# Predictions of a model fitted to DFT for real and hypothetical materials (not calculations)

With ML-HSE06 + spin-orbit coupling, we obtain for the Zn0.5625Cd0.0625Mg0.375S0.125Te0.875/AlAs0.4375Sb0.5625 interface on GaSb(001) (remark: this method failed a lab check) a band offset CBM(second layer) − CBM(first layer) of -0.20 eV. With ML-HSE06 + spin-orbit coupling, we obtain for the In0.125Al0.8125Ga0.0625Sb/AlAs0.6875Sb0.3125 interface on GaSb(001) (remark: this method failed a lab check) a band offset CBM(second layer) − CBM(first layer) of -0.47 eV. Calculations on the Zn0.875Cd0.125Se/Zn0.75Mg0.25S0.375Se0.625 interface on ZnSe(001) with ML-HSE06 + spin-orbit coupling (remark: this method failed a lab check) yield a band offset CBM(second layer) − CBM(first layer) of 0.23 eV. Calculations on the GaSb/In0.6875Al0.3125As interface on Al0.3125Ga0.6875Sb(001) with ML-HSE06 + spin-orbit coupling (remark: this method failed a lab check) yield a band offset CBM(second layer) − CBM(first layer) of -0.50 eV. With ML-HSE06 + spin-orbit coupling, we obtain for CdTe/MgS0.25Se0.4375Te0.3125 on ZnTe(001) (remark: this method failed a lab check) a band offset CBM(second layer) − CBM(first layer) of 0.52 eV. Calculations on Al0.75Ga0.25As/Zn0.5625Cd0.4375Se0.75Te0.25 on Zn0.875Cd0.125Se(001) with ML-HSE06 + spin-orbit coupling (remark: this method failed a lab check) yield a band offset CBM(second layer) − CBM(first layer) of -0.53 eV. With ML-HSE06 + spin-orbit coupling, we obtain for Al0.25Ga0.75Sb/InSb on In0.3125Ga0.6875Sb(001) (remark: this method failed a lab check) a band offset CBM(second layer) − CBM(first layer) of -0.26 eV. With ML-HSE06 + spin-orbit coupling, we obtain for the GaP/In0.5625Ga0.4375As interface on InAs0.5625Sb0.4375(110) (remark: this method failed a lab check) a band offset CBM(second layer) − CBM(first layer) of -0.17 eV. Calculations on AlP0.25Sb0.75/In0.9375Al0.0625As0.125P0.875 on Zn0.125Cd0.875Se(001) with ML-HSE06 + spin-orbit coupling (remark: this method failed a lab check) yield a band offset CBM(second layer) − CBM(first layer) of -0.60 eV. With ML-HSE06 + spin-orbit coupling, we obtain for Zn0.5625Mg0.4375S0.8125Te0.1875/Hg0.3125Zn0.6875S0.6875Se0.3125 on Ge(001) (remark: this method failed a lab check) a band offset CBM(second layer) − CBM(first layer) of -0.99 eV. Calculations on the In0.1875Al0.8125As/GaAs interface on AlAs0.875P0.125(001) with ML-HSE06 + spin-orbit coupling (remark: this method failed a lab check) yield a band offset CBM(second layer) − CBM(first layer) of -0.12 eV. Calculations on In0.75Al0.0625Ga0.1875P/Al0.9375Ga0.0625As on GaAs(001) with ML-HSE06 + spin-orbit coupling (remark: this method failed a lab check) yield a band offset CBM(second layer) − CBM(first layer) of 0.16 eV. With ML-HSE06 + spin-orbit coupling, we obtain for the Si0.15625Ge0.84375/Si0.53125Ge0.46875 interface on Si0.03125Ge0.96875(001) (remark: this method failed a lab check) a band offset CBM(second layer) − CBM(first layer) of -0.40 eV. With ML-HSE06 + spin-orbit coupling, we obtain for the In0.625Ga0.375Sb/GaAs0.375Sb0.625 interface on InP(001) (remark: this method failed a lab check) a band offset CBM(second layer) − CBM(first layer) of 0.01 eV. With ML-HSE06 + spin-orbit coupling, we obtain for the GaAs0.625P0.375/AlAs0.625Sb0.375 interface on In0.048Ga0.952As(001) (remark: this method failed a lab check) a band offset CBM(second layer) − CBM(first layer) of -0.12 eV. With ML-HSE06 + spin-orbit coupling, we obtain for the In0.4375Al0.5625As0.8125Sb0.1875/AlAs0.375Sb0.625 interface on In0.25Al0.75Sb(110) (remark: this method failed a lab check) a band offset CBM(second layer) − CBM(first layer) of 0.69 eV. Calculations on the MgS0.9375Te0.0625/InP interface on ZnS(110) with ML-HSE06 + spin-orbit coupling (remark: this method failed a lab check) yield a band offset CBM(second layer) − CBM(first layer) of -0.62 eV. With ML-HSE06 + spin-orbit coupling, we obtain for the Si0.03125Ge0.96875/Si0.5625Ge0.4375 interface on GaAs(001) (remark: this method failed a lab check) a band offset CBM(second layer) − CBM(first layer) of -0.34 eV. Calculations on the AlAs0.5P0.5/Si0.125Ge0.875 interface on GaP(110) with ML-HSE06 + spin-orbit coupling (remark: this method failed a lab check) yield a band offset CBM(second layer) − CBM(first layer) of 0.18 eV. With ML-HSE06 + spin-orbit coupling, we obtain for the In0.3125Ga0.6875As/Al0.5625In0.4375Sb0.5625P0.4375 interface on In0.8125Ga0.1875P(110) (remark: this method failed a lab check) a band offset CBM(second layer) − CBM(first layer) of 0.55 eV. Calculations on the Ge/In0.125Al0.875P0.9375Sb0.0625 interface on AlP(001) with ML-HSE06 + spin-orbit coupling (remark: this method failed a lab check) yield a band offset CBM(second layer) − CBM(first layer) of -0.38 eV. With ML-HSE06 + spin-orbit coupling, we obtain for the Zn0.1875Cd0.8125Se/In0.8125Al0.1875P interface on In0.875Ga0.125P(001) (remark: this method failed a lab check) a band offset CBM(second layer) − CBM(first layer) of 0.55 eV. With ML-HSE06 + spin-orbit coupling, we obtain for the Si0.75Ge0.25/Si0.0625Ge0.9375 interface on GaP(001) (remark: this method failed a lab check) a band offset CBM(second layer) − CBM(first layer) of 0.24 eV. With ML-HSE06 + spin-orbit coupling, we obtain for the Al0.5625Ga0.4375As0.5625P0.4375/Zn0.375Mg0.625S interface on Al0.8125Ga0.1875As(110) (remark: this method failed a lab check) a band offset CBM(second layer) − CBM(first layer) of -0.03 eV.